| compound | space group | case | theory | remark | result |
|---|---|---|---|---|---|
| rhombohedral ordered In$_{1.5}$Al$_{0.5}$O$_3$ | R$\bar{3}$ | Pd$_\text{Al}$ defect, in the growth environment that most promotes this defect | ML-r2SCAN with HSE06 band edges | further charges may be stable | midgap formation energy 0.38 eV |
| monoclinic Mg$_2$Ge$_3$O$_8$ | C2/m | Sc$_\text{Ge}$ defect, in the growth environment that most promotes this defect | ML-r2SCAN with HSE06 band edges | further charges may be stable | midgap formation energy 1.30 eV |
| wurtzite-derived ZnTiN$_2$ | - | Mg$_\text{Ti}$ defect | an ML model of the study of a defect (r2SCAN, against HSE06's band edges) | further charges may be stable | energy of formation of the defect with the Fermi energy at the gap centre, in the growth limit that favours it 1.96 eV |
| monoclinic Dy(IO$_3$)$_3$ | P2$_1$/c | V$_\text{Dy}$ defect, in the growth environment that most promotes this defect | ML-r2SCAN with HSE06 band edges | further charges may be stable | midgap formation energy 2.78 eV |
| orthorhombic BeSnAsP | I2$_1$2$_1$2$_1$ | O$_\text{As}$ defect, in the growth environment that most promotes this defect | ML-r2SCAN with HSE06 band edges | further charges may be stable | midgap formation energy 3.22 eV |
| In2Se3 | Cc | Cd on In's site, in the growth that favours it most | ML-r2SCAN+rVV10 with HSE06 band edges | further charges may be stable | midgap formation energy 0.49 eV |
| o-HfO$_2$ | Pca2$_1$ | Cu$_\text{i}$ defect, in the growth environment that most promotes this defect | ML-r2SCAN with HSE06 band edges | further charges may be stable | midgap formation energy 3.76 eV |
| rhombohedral Sr$_3$MnPtO$_6$ | R$\bar{3}$c | V$_\text{O}$ defect, in the growth environment that most promotes this defect | ML-r2SCAN with HSE06 band edges | further charges may be stable | midgap formation energy 1.82 eV |
| triclinic CaBi$_6$V$_4$O$_{20}$ | P$\bar{1}$ | La$_\text{Ca}$ defect, in the growth environment that most promotes this defect | ML-r2SCAN with HSE06 band edges | further charges may be stable | midgap formation energy -0.69 eV |
| rhombohedral La$_{15}$Cu$_{16}$AlO$_{48}$ | R3 | La$_\text{Al}$ defect, in the growth environment that most promotes this defect | ML-r2SCAN with HSE06 band edges | further charges may be stable | midgap formation energy 2.75 eV |
| Ba2PN3 | Cmce | interstitial Ba, in the growth that favours it most | ML-r2SCAN with HSE06 band edges | further charges may be stable | midgap formation energy 5.71 eV |
| orthorhombic BaMnSc$_2$S$_5$ | Pbam | Sc$_\text{Mn}$ defect, in the growth environment that most promotes this defect | ML-r2SCAN+rVV10 with HSE06 band edges | further charges may be stable | midgap formation energy 0.14 eV |
| hexagonal La$_3$CuGeS$_7$ | P6$_3$ | V$_\text{S}$ defect, in the growth environment that most promotes this defect | ML-r2SCAN with HSE06 band edges | further charges may be stable | midgap formation energy 0.96 eV |
| cubic perovskite SrSiO$_3$ | - | Ni$_\text{Sr}$ defect | an ML model of the study of a defect (r2SCAN, against HSE06's band edges, with one trapped carrier's self-interaction removed) | further charges may be stable | energy of formation of the defect with the Fermi energy at the gap centre, in the growth limit that favours it 1.79 eV |
| hexagonal CaZnOS | P6$_3$mc | N$_\text{S}$ defect | an ML model of the study of a defect (r2SCAN, against HSE06's band edges, with one trapped carrier's self-interaction removed) | further charges may be stable | energy of formation of the defect with the Fermi energy at the gap centre, in the growth limit that favours it 2.07 eV |
| orthorhombic WO$_3$ | Pbcn | N$_\text{O}$ defect, in the growth environment that most promotes this defect | ML-r2SCAN with HSE06 band edges | further charges may be stable | midgap formation energy 3.03 eV |
| cubic ordered Mg$_{0.125}$Cd$_{0.875}$Te | F$\bar{4}$3m | Tm$_\text{Cd}$ defect, in the growth environment that most promotes this defect | ML-r2SCAN+rVV10 with HSE06 band edges | further charges may be stable | midgap formation energy 0.86 eV |
| orthorhombic Sr$_2$Al$_2$O$_5$ | Ima2 | Pb$_\text{Al}$ defect | an ML model of the study of a defect (r2SCAN, against HSE06's band edges) | further charges may be stable | energy of formation of the defect with the Fermi energy at the gap centre, in the growth limit that favours it 0.45 eV |
| orthorhombic Au$_2$(SeO$_3$)$_2$(SeO$_4$) | Cmc2$_1$ | As$_\text{Se}$ defect | an ML model of the study of a defect (r2SCAN+rVV10, against HSE06's band edges) | further charges may be stable | energy of formation of the defect with the Fermi energy at the gap centre, in the growth limit that favours it 1.64 eV |
| rhombohedral SiMgTi$_2$O$_6$ | R3 | Mg$_\text{i}$ defect | an ML model of the study of a defect (r2SCAN, against HSE06's band edges) | further charges may be stable | energy of formation of the defect with the Fermi energy at the gap centre, in the growth limit that favours it 2.77 eV |
| rhombohedral Al$_2$O$_3$ | R$\bar{3}$c | Mg$_\text{Al}$ defect, in the growth environment that most promotes this defect | ML-r2SCAN with HSE06 band edges | further charges may be stable | midgap formation energy -0.51 eV |
| rhombohedral Cs$_4$LaCe$_3$S$_8$ | R$\bar{3}$m | V$_\text{Ce}$ defect, in the growth environment that most promotes this defect | ML-r2SCAN+rVV10 with HSE06 band edges | further charges may be stable | midgap formation energy 1.57 eV |
| BiAl₂Se₄ | P4/nnc | point defect As_Se, in the growth that favours it most | ML-r2SCAN+rVV10 with HSE06 band edges | further charges may be stable | midgap formation energy 0.60 eV |
| orthorhombic ordered Mg$_{0.25}$Zn$_{0.75}$S | Pmn2$_1$ | Ga$_\text{i}$ defect, in the growth environment that most promotes this defect | ML-r2SCAN+rVV10 with HSE06 band edges | further charges may be stable | midgap formation energy 2.57 eV |